Estimates for ideal, clean interfaces

With surrogate r²SCAN+rVV10, we obtain for RuAl (111) [Pm-3m]/Zr2Se (010) [Pnnm] a work of separation per unit area of 4.3 J/m^2.
Calculations on In2Ge2O7 (010) [C2/m]/AgInO2 (01-12) [R-3m] with surrogate r²SCAN+rVV10 yield a work of separation per unit area of 1.42 J/m^2.
Calculations on MoSi2 (001) [I4/mmm]/TlBr (100) [Pm-3m] with surrogate r²SCAN+rVV10 (remark: this method failed a lab check: work of separation) yield a work of separation per unit area of 0.46 J/m^2.
Calculations on InAs (111)A [F-43m]/GaSb (111)A [F-43m] with surrogate r²SCAN+rVV10 yield a work of separation per unit area of 1.53 J/m^2.
With surrogate r²SCAN+rVV10, we obtain for Sb (0001) [R-3m]/Al (110) [Fm-3m] a work of separation per unit area of 0.71 J/m^2.
With surrogate r²SCAN+rVV10, we obtain for Ru5Si3 (110) [Pbam]/InS (100) [Pnnm] (remark: this method failed a lab check: work of separation) a work of separation per unit area of 2.05 J/m^2.
Calculations on TiSb2 (112) [I4/mcm]/CaIn2P2 (0001) [P63/mmc] with surrogate r²SCAN+rVV10 (remark: this method failed a lab check: work of separation) yield a work of separation per unit area of 1.57 J/m^2.
With surrogate r²SCAN+rVV10, we obtain for In (110) [I4/mmm]/SrMg2Bi2 (10-11) [P-3m1] (remark: this method failed a lab check: work of separation) a work of separation per unit area of 0.61 J/m^2.